Neural-network predictions for known or invented materials

Within ML-r2SCAN, AuRe on amorphous ZrO2 with 2 O/nm² between them (remark: a learned potential made the glass; this method failed a lab check) is found to have an effective work function of 4.83 eV.

Within ML-r2SCAN, the crystalline Hf₃TiN₄/a-HfSiO₄ interface (remark: a learned potential made the glass; this method failed a lab check) is found to have an effective work function of 4.89 eV.